ML estimates for materials that may not exist:

When amorphous Ge45As18Se31S6 is calculated with ML-r2SCAN+rVV10 (remark: a learned potential made the glass), the formation energy is -0.1 eV/atom.